Estimated by a model fitted to DFT

[ML-estimated r2SCAN meta-GGA] Al2O3 in C2/m, Ru migration by the interstitial mechanism, θ-phase, charge 0: migration barrier = 0.56 eV
[ML-HSE06 hybrid DFT] orthorhombic HfO2 (hafnium dioxide) in Pca2_1, lutetium–niobium defect pair (Lu_Hf–Nb_Hf): binding energy (positive if they attract) (Lu_Hf(-1) + Nb_Hf(+1) → Lu_Hf–Nb_Hf(0)) = 0.27 eV
[ML-HSE06 hybrid DFT] beta-gallia in C2/m, fluorine–iodine defect pair (F_O–I_O): binding energy (positive if they attract) (F_O(+1) + I_O(+2) → F_O–I_O(+3)) = -0.43 eV
[ML-HSE06 hybrid DFT] GaN (gallium mononitride), aluminum–chromium defect pair (Al_Ga–Cr_i): binding energy (positive if they attract) (Al_Ga(0) + Cr_i(+1) → Al_Ga–Cr_i(+1)) = 0.04 eV
[ML-estimated HSE06 hybrid DFT] 4H-carborundum, gold–sodium defect pair (Au_Si–Na_C): binding energy (positive if they attract) (Au_Si(-1) + Na_C(0) → Au_Si–Na_C(-1)) = 2.74 eV
[surrogate HSE06 hybrid DFT] tetragonal germanium oxide, magnesium–nitrogen defect pair (Mg_Ge–N_O): binding energy (positive if they attract) (Mg_Ge(-1) + N_O(0) → Mg_Ge–N_O(-1)) = 0.37 eV
[ML-predicted HSE06 hybrid DFT] monoclinic ZrO2 in P21/c, Cl on O's site next to interstitial Cu: binding energy (positive if they attract) (Cl_O(0) + Cu_i(-1) → Cl_O–Cu_i(-1)) = 0.69 eV
[surrogate HSE06 hybrid DFT] cubic C (carbon) in Fd-3m, fluorine–manganese defect pair (F_i–Mn_i): binding energy (positive if they attract) (F_i(-1) + Mn_i(+1) → F_i–Mn_i(0)) = 1.97 eV
[surrogate HSE06 hybrid DFT] diamond cubic Si in Fd-3m, Pd on Si's site next to Te on Si's site: binding energy (positive if they attract) (Pd_Si(-1) + Te_Si(+1) → Pd_Si–Te_Si(0)) = 1.5 eV
[estimated HSE06 hybrid DFT] α-quartz silicon(IV) oxide, nitrogen–beryllium defect pair (N_O–Be_i) (remark: shallow levels aren't counted): transition level above valence band (+1/-1) = 6.66 eV
[estimated HSE06 hybrid DFT] orthorhombic Si2N2O (disilicon dinitride oxide) in Cmc2_1, oxygen–potassium defect pair (O_Si–K_i): binding energy (positive if they attract) (Fermi level at mid-gap) = 1.98 eV
[estimated HSE06 hybrid DFT] zircon-type hafnium(IV) silicate, phosphorus–zinc defect pair (P_O–Zn_Hf) (remark: shallow levels aren't counted): transition level above valence band (-2/-3) = 4.04 eV